Within ML-r²SCAN, tetragonal Fe16Hf9Si3Ge2 in P-4m2 is found to have a resistivity ρ at 300 K of 68 μΩ cm.

Within ML-r²SCAN, amorphous Si69Sr12Mg10Ni9 oxide (remark: a learned potential made the glass) is found to have a total dielectric constant (electronic + ionic) of 6.08.

Na3RuH7 in P21 was studied in ML-HSE, where its predicted energy band gap equals 4.07 eV.

The (110) surface plane of tetragonal SnNi2La7 in P4/mbm was studied in ML-r²SCAN, where its γ_surf equals 0.83 J m⁻².

Within ML-HSE, monoclinic Li2F5 in C2/c is found to have an electronic part of the relative permittivity (ε_el) of 2.58.

amorphous Ge62Si25Te13 was studied in ML-r2SCAN+rVV10 (remark: a learned potential made the glass), where its mass density equals 4.80 g/cm³.

Within ML-r2SCAN with HSE06 band edges, a manganese substitutional on calcium (Mn_Ca) in monoclinic Ca2SiO4 in P21/c (remark: further charges may be stable) is found to have an ε(+1/0) − E_v of 2.03 eV.

Within ML-r²SCAN, LiZnGe in F-43m is found to have a formation energy of -0.16 eV per atom.

spiroffite (Mn2Te3O8) was studied in ML-r2SCAN+U, where its hole effective mass m_h* equals 11.3 mₑ.

LiSiPO4 in Cmcm was studied in ML-HSE06, on the structure from r2SCAN+U, where its electronic part of the relative permittivity (ε_el) equals 2.72.

monoclinic CoMn5 in Cm was studied in ML-GGA-PBEsol, where its incompressibility equals 256 GPa.

Within ML-r2SCAN with HSE06 band edges, a gold substitutional on tantalum (Au_Ta) in monoclinic TaSr2N3 in C2/c (growth conditions most conducive to defect formation) (remark: further charges may be stable) is found to have a formation energy for E_F in the middle of the band gap of 3.51 eV.

The (001) surface of Sr12Ta3Rh7Au9 in Pm was studied in ML-r2SCAN+rVV10, where its electron work function equals 2.67 eV.

The (113) surface plane of tetragonal AlIn2ScTi4 in P4/mmm was studied in ML-r²SCAN, where its γ_surf equals 1.62 J m⁻².

Within ML-r2SCAN+rVV10, Sb(0001) on Ta-ended Ta2B(001) (CuAl2 structure) (remark: this method failed a lab check) is found to have a work of separation (WoS) of 2.21 J m⁻².

Ga2Se3 (010) [Cc] deposited on BN (0001) [P63/mmc] was studied in ML-r2SCAN+rVV10 with HSE06 band edges, where its VBM of the film relative to the substrate equals 0.97 eV.